ML estimates

At the ML-DFT (r2SCAN) level, orthorhombic Ti₅Mn₂V₈Re₁₁Mo₂ in Cmmm, orthorhombic shows a ΔEf of -0.4 eV atom⁻¹.
At the ML-r²SCAN on a learned potential's paths level, Mo vacancy hopping in tetragonal MoReTc₂ in P4₂/mmc, tetragonal (path: the easiest) shows a migration energy of 1.6 eV.
According to ML-r²SCAN+rVV10 with HSE06 band edges, 1L SnO supported on NiAl(110) (remark: this method failed a lab check) has a Schottky barrier Φn of 1.4 eV.
At the ML-DFT (r2SCAN) level, orthorhombic Y₂CuGe₄ in Amm2, orthorhombic shows a ρ(300 K) of 37 micro-ohm cm.
At the ML-r²SCAN+rVV10 level, GeAs2S4 in C2/c shows a me* of 0.7 mₑ.
According to ML-r²SCAN+rVV10 with HSE06 band edges, RuAl(110)/andalusite-type Al₂SiO₅(001) has a Schottky barrier Φn of 3.5 eV.
At the ML-r²SCAN+rVV10 level, HfBOxNy glass (Hf:B = 84:16, O:N = 82:18) (remark: a learned potential made the glass) shows a ρ of 8.9 g/cm³.
At the ML-DFT (r2SCAN) level, rhombohedral IrAg₃Sb₈ in R3̄, rhombohedral shows a ΔEf of 0.0 eV atom⁻¹.